Learned estimates of DFT results for known or invented materials (not first-principles results)

Within ML-DD-RSH-CAM, the point defect Hᵢ in Mo₂Li₂O₇ in P1̄ (remark: further charges may be stable) is found to have an E(+1/0) - E_VBM of 4.14 eV.
The point defect Cl_{Se} in Hf₂SeS₃ in C2/m was studied in ML-HSE06 (remark: further charges may be stable), where its E(+1/0) - E_VBM equals 1.53 eV.
Within ML-r²SCAN with HSE06 band edges, the point defect Ca_{F} in ZrCa₂F₈ in P4̄2₁c (remark: further charges may be stable) is found to have an E(+1/0) - E_VBM of 7.22 eV.
The point defect Va_{Sn} in SnRuFeHf in F4̄3m was studied in ML-r²SCAN with HSE06 band edges (remark: further charges may be stable), where its E(+1/0) - E_VBM equals 0.21 eV.
The point defect Yᵢ in InY₃S₆ in Ia3̄ was studied in ML-HSE06 (remark: further charges may be stable), where its E(+1/0) - E_VBM equals 1.75 eV.
Within ML-HSE06, interstitial S in BeSc2S4 in Fd-3m (remark: further charges may be stable) is found to have an E(+1/0) - E_VBM of 0.41 eV.
A vanadium-for-magnesium substitution in MgBaO₂ in Cmcm was studied in ML-HSE06 (remark: further charges may be stable), where its E(+1/0) - E_VBM equals 3.82 eV.
Cu on Hf's site in Cu2ZnHfTe4 in I-4 was studied in ML-HSE06 (remark: further charges may be stable), where its E(+1/0) - E_VBM equals 0.01 eV.
The point defect Cl_{S} in Au₂S₃ in Fdd2 was studied in ML-HSE06 (remark: further charges may be stable), where its E(+1/0) - E_VBM equals 0.90 eV.
The point defect Sb_{Te} in NaCsTe in P4/nmm was studied in ML-r²SCAN+rVV10 with HSE06 band edges (remark: further charges may be stable), where its E(+1/0) - E_VBM equals 0.44 eV.
The point defect Nd_{Ca} in AlCa₃N₃ in P2₁/c was studied in ML-HSE06 (remark: further charges may be stable; 4f levels left out), where its E(+1/0) - E_VBM equals 3.24 eV.
Within ML-HSE06, O on Br's site in Pb2(ScO3)Br in P321 (remark: further charges may be stable) is found to have an E(+1/0) - E_VBM of 0.78 eV.
The point defect Csᵢ in Cs₃BAs₂ in C2/c was studied in ML-DD-RSH-CAM (remark: further charges may be stable), where its E(+1/0) - E_VBM equals 2.68 eV.
Within ML-HSE06, the point defect Ag_{Tl} in pyrochlore Tl₂Ge₂O₇ (remark: further charges may be stable) is found to have an E(+1/0) - E_VBM of 0.42 eV.
The point defect N_{O} in BiSbO₄ in C2/c was studied in ML-r²SCAN with HSE06 band edges (remark: further charges may be stable), where its E(+1/0) - E_VBM equals 1.24 eV.
Within ML-HSE06, the point defect C_{O} in W₂Li₂O₇ in P1̄ (remark: further charges may be stable) is found to have an E(+1/0) - E_VBM of 3.40 eV.